Predictions of a model fitted to DFT for materials that may not exist (not first-principles results)

YS3 in P21/m by ML-r²SCAN+rVV10 => stiffness coefficient c66 27.3 GPa
SrBe2GeP in I4mm by ML-DFT-r2SCAN => stiffness coefficient c66 49.3 GPa
Zn5CN2 in I-4m2 by ML-DFT-r2SCAN => stiffness coefficient c66 50.7 GPa
TlZnScS3 in Cmcm by ML-r²SCAN+rVV10 => stiffness coefficient c66 22.9 GPa
Sn3Ti2Ga in P4/mmm by ML-DFT-r2SCAN => stiffness coefficient c66 64.4 GPa
Al2GeI8 in C2/m by ML-r²SCAN+rVV10 => stiffness coefficient c66 2.7 GPa
LiCa6Mg6AsRh11 in C2/m by ML-DFT-r2SCAN => stiffness coefficient c66 35.5 GPa
Zr2NiSb2 in Pmc21 by ML-DFT-r2SCAN => stiffness coefficient c66 70.1 GPa
Ba2GeSiN4 in I-4 by ML-DFT-r2SCAN => stiffness coefficient c66 49.7 GPa
Li2NiF8 in C2/m by ML-DFT-r2SCAN => stiffness coefficient c66 13.9 GPa
BaPt4Si4 in I4/m by ML-DFT-r2SCAN => stiffness coefficient c66 56.7 GPa
Ta21Se4S3 in Cm by ML-DFT-r2SCAN => stiffness coefficient c66 83.9 GPa
Sc4Ru3Ir in I4/mmm by ML-DFT-r2SCAN => stiffness coefficient c66 57.7 GPa
S12H8FeN4 in Ima2 by ML-r²SCAN+rVV10 => stiffness coefficient c66 8.3 GPa
Tl2Al2GeSe6 in Cc by ML-r²SCAN+rVV10 => stiffness coefficient c66 11.4 GPa
LaRhGe2 in Cmcm by ML-DFT-r2SCAN => stiffness coefficient c66 40.3 GPa